Estimated by a model fitted to DFT

According to ML-predicted r2SCAN+rVV10, Be (0001) (P6_3/mmc) on a V3B4 (110) (Immm) substrate has a work per unit area to separate the interface into two free surfaces of 3.51 J/m^2.
According to ML-predicted r2SCAN+rVV10, LaRh (010) (Cmcm) on a Ti (0001) (P6_3/mmc) substrate has a work per unit area to separate the interface into two free surfaces of 2.78 J/m^2.
According to ML-predicted r2SCAN+rVV10, LaRu2 (100) (Fd-3m) on a LaCuOS (001) (P4/nmm) substrate (remark: this method failed a lab check: work of separation) has a work per unit area to separate the interface into two free surfaces of 3.05 J/m^2.
According to ML-predicted r2SCAN+rVV10, P63/mmc Nb2AlC(0001) on Fm-3m YB12(110) has a work per unit area to separate the interface into two free surfaces of 5.19 J/m^2.